Values estimated by a neural network for real and hypothetical materials (not first-principles results)

Y3In3Pt12Au (space group P4) by ML-DFT-r2SCAN → mean sound velocity vm 2.19 km s⁻¹
Y2MgAl3Sb3Rh6 (space group P-4m2) by ML-DFT-r2SCAN → mean sound velocity vm 2.71 km s⁻¹
MgInGa2 (space group P4/mmm) by ML-DFT-r2SCAN → mean sound velocity vm 1.72 km s⁻¹
Au2HfO5 (space group P1) by ML-DFT-r2SCAN → mean sound velocity vm 2.23 km s⁻¹
YRuMn (space group Imma) by ML-DFT-r2SCAN → mean sound velocity vm 2.52 km s⁻¹
NbIr4Cr (space group P-3m1) by ML-DFT-r2SCAN → mean sound velocity vm 3.45 km s⁻¹
Ca2Lu2Tl2Cu2Te2S7 (space group P-1) by ML-r2SCAN+rVV10 → mean sound velocity vm 2.20 km s⁻¹
Au6H8N2O2 (space group P2_1/c) by ML-r2SCAN+rVV10 → mean sound velocity vm 1.40 km s⁻¹
PrCuIn (space group P-62m) by ML-DFT-r2SCAN → mean sound velocity vm 2.24 km s⁻¹
LiMgGa2AlTe4 (space group P2_1/c) by ML-r2SCAN+rVV10 → mean sound velocity vm 2.02 km s⁻¹
Cs2Ti6O13 (space group R3m) by ML-DFT-r2SCAN → mean sound velocity vm 3.43 km s⁻¹
SrAuRuO6 (space group C2) by ML-r2SCAN+U → mean sound velocity vm 2.55 km s⁻¹
Hf3Zr (space group Pm-3m) by ML-DFT-r2SCAN → mean sound velocity vm 2.35 km s⁻¹
Y3P2 (space group P4/mbm) by ML-DFT-r2SCAN → mean sound velocity vm 3.76 km s⁻¹
Co2SnAs (space group P21/m) by ML-DFT-r2SCAN → mean sound velocity vm 3.36 km s⁻¹
Ga2NAs (space group I-42d) by ML-r2SCAN+rVV10 → mean sound velocity vm 3.83 km s⁻¹